Estimates, from a fitted model

# ML-estimated forbidden gap [electron volts]; ML-estimated volume per atom [Å³]; ML-estimated bulk modulus [GPa]
Ge₀.₉₅In₀.₀₅S: 1.58 21.6 33
K₃Cd₂I₇: 3.35 40.1 13
Cs₂PbI₅.₂₃Cl₀.₇₇: 1.65 44.5 11
Mg₂As₄O₁₁: 4.98 10.46 120
SnGe₃Te₃.₉₈S₀.₀₂: 0.53 28.5 34
La₃TaO₇: 4.29 14.93 120
In₂FeS₂.₄Se₁.₆: 1.26 24.1 40
AlAs₀.₈P₀.₂: 2.14 22.2 77
Mn₃V₂H₈O₁₂: 2.35 9.70 58
KMnC3As3: 1.69 23.0 17
Bi₃IrO₇: 0.56 14.08 120
NaGdSe₂: 3.02 26.1 40
K₂HgTe₂: 1.90 37.7 17
Nb2Ag0.2Tl2.8CuSe12: 0.84 26.1 27
Ba₀.₈₅Mn₀.₁₅SH: 2.37 21.8 39
scandium orthotantalate (No. 136): 4.81 11.70 200
Ru0.98Cu0.02S1.9: 1.39 14.67 190
Ba₀.₉Pb₀.₁Cl₂: 5.83 30.8 31
I₂Ga₀.₃₃Sb₀.₄Au₀.₆S₅: 1.51 29.9 14
YbPSe₄: 1.51 26.1 34
Rh₂S₂.₉₅Se₀.₀₅: 0.74 15.62 140
GeS0.8Se0.2: 1.46 21.0 38
KGdS₃: 2.26 25.9 35
Ga₀.₀₈Sn₀.₉₂Se₀.₆₇S₀.₃I₀.₀₃ (No. 62): 0.94 26.9 32
GaBiI: 1.29 34.6 22
Y₀.₄Tm₁.₆Ru₂O₇: 0.61 11.71 200
CsBiSiSe4: 1.61 31.6 17
Ti₂Fe₀.₆Ni₀.₄O₅: 1.58 11.09 170
RbHg2LuS4: 2.60 25.7 35
FeYB₂O₆: 2.76 10.20 160
LaGa0.33In0.67O3: 4.15 13.50 160
Co₀.₅₂Ni₀.₄₈TiO₃: 2.26 10.26 180